## monoclinic intermetallic Ba2AgZn (P21/m)
ML-DFT-r2SCAN results
ε″ (interband, 0.75 eV): 41.3

## monoclinic Ba2Sb7Br (P21/m)
ML-r²SCAN+rVV10 and r²SCAN results
conduction-band polaron mass: 0.46 mₑ

## Fm-3m BaS(100) on P21/m Zn3Mo2O9(001)
ML-r²SCAN+rVV10 with HSE06 band edges results
E_c(film) - E_c(substrate): 0.18 eV

## Pb(111) on CdF2(110) (fluorite structure)
ML-r²SCAN+rVV10 results
remark: this method failed a lab check
adhesion energy W_ad (capped at twice the metal's surface energy): 0.70 J/m^2

## monoclinic intermetallic Ag2Au3Ga8 (C2/m)
ML-DFT-r2SCAN results
ρ_0 × λ: 14.8 ×10⁻¹⁶ Ω m²

## orthorhombic intermetallic Ca3Mg9Mn2Au11 (Pma2)
ML-DFT-r2SCAN results
ratio of bulk to shear moduli (K/G): 2.70

## orthorhombic intermetallic Y2ZrCu (Pnma)
ML-DFT-r2SCAN results
reflectance at a wavelength of 450 nm: 53.8 %

## Sc2VInIr (P4/mmm)
ML-DFT-r2SCAN results
largest on-site spin moment (sphere-integrated): 1.88 μB

## YCu5(0001) on Hf(0001), fit 4
ML-r²SCAN+rVV10 results
Φ(film) − Φ(substrate): 0.10 eV

## hexagonal K3Ca3InP4 (potassium calcium indium phosphide) (P63mc)
ML-DFT-r2SCAN results
vibrational Helmholtz energy A_vib at 298 K: -28 meV atom⁻¹

## cubic Ca8Ti8NbZn7Pt8 (F-43m)
ML-DFT-r2SCAN results
−ε′/ε″ (633 nm): 0.15

## triclinic C8H6Br3LuO (P-1)
ML-r²SCAN+rVV10 shifted to the HSE06 gap results
direct-transition absorption onset at α = 10 × 10⁴ cm⁻¹: 4.57 eV

## trigonal LaAcSnO6 (lanthanum actinium tin oxide) (P-31c)
ML-DFT-r2SCAN results
vibrational Helmholtz energy A_vib at 1000 K: -278 meV atom⁻¹

## Sc8Zr3S13 (P-43m)
ML-r²SCAN+rVV10 results
volume per atom: 19.2 Å³/atom

## CsRb2LaCl6 (R3)
ML-r²SCAN + SOC results
k-linear spin-splitting coefficient of the valence band: 0.0895 eV Å

## YPtZn5 (P4/mmm)
ML-DFT-r2SCAN results
ε″ (interband, 2 eV): 15.1

## tetragonal CsCl2 (cesium chloride) (I4/mmm)
ML-r²SCAN+rVV10 results
vibrational Helmholtz energy A_vib at 1000 K: -535 meV atom⁻¹

## Sr4Mn4O11 (Pm)
ML-r²SCAN+U and HSE06 results
band center of the strongest IR absorption: 460 cm-1

## tetragonal Ca2Ir5GaB2 (calcium iridium gallium boride) (P4/mbm)
ML-DFT-r2SCAN results
CIELAB lightness: 72.1

## Ge2Sc4Cu3 (P3)
ML-DFT-r2SCAN results
reflectance at a wavelength of 550 nm: 48.6 %

## orthorhombic intermetallic Ba3Mg3Zn8 (Immm)
ML-DFT-r2SCAN results
total density of states (TDOS) at E_F: 0.487 per eV per atom

## TiRhZn (Pnma)
ML-DFT-r2SCAN results
reflectance at a wavelength of 633 nm: 54.2 %

## Ca2Fe2Mn (C2/m)
ML-DFT-r2SCAN results
ε″ (interband, 0.5 eV): 48

## monoclinic Mg3SeTe2 (Cc), at 300 K
ML-DFT-r2SCAN results
median heat-carrier MFP: 135 nm